Within ML-r2SCAN with HSE06 band edges, Mo on V's site in K3VO3S [P21/m] (remark: further charges may be stable) is found to have a transition level above valence band (+1/0) of 3.01 eV.
ordered Tl2Zn5.25Hg1.75 [No. 229] was studied in ML-r2SCAN+rVV10, where its shear modulus equals 15.5 GPa.
I4/mmm In(101) on P42/mnm MgF2(100) was studied in ML-r2SCAN+rVV10 with HSE06 band edges (remark: this method failed a lab check), where its electron barrier equals 1.94 eV.
Hf2VAgC [Cmm2] was studied in ML-r²SCAN, where its energy of formation equals -0.40 eV per atom.
Within ML-r²SCAN, Sn4Ag3Ca5Li3Ba2 [No. 216] (remark: without LO-TO splitting) is found to have a top optical phonon of 276 cm⁻¹.
A neutral Rb vacancy in Cd4RbAs3 [No. 166] (under rubidium-rich conditions) was studied in ML-r2SCAN+rVV10, where its defect formation energy equals 2.04 eV.
Within an ML model of a learned potential, Ge17S68Si15 glass is found to have a density of 1.96 g/cm³.
A (100) slab of Rb2N3Br [No. 127] was studied in ML-r2SCAN+rVV10, where its ionization potential equals 5.10 eV.
Within ML-r²SCAN, the (0001) surface of Hf3Ga3N5 [P63/mmc] is found to have an adsorption energy of H by r2SCAN of -0.43 eV.
the interface between Os3Pb and hafnium silicate was studied in ML-r²SCAN (remark: a learned potential made the glass), where its unrelaxed work of separation equals 0.20 J/m².
F-43m BeSe(110) on Ia-3 Dy2O3(110) was studied in ML-r2SCAN+rVV10 with HSE06 band edges (remark: 4f levels left out), where its valence offset (film less substrate) equals 2.58 eV.
A neutral O vacancy in Zn3Rh4O12 [Im-3] (O-rich) was studied in ML-r²SCAN, where its defect formation energy equals 2.02 eV.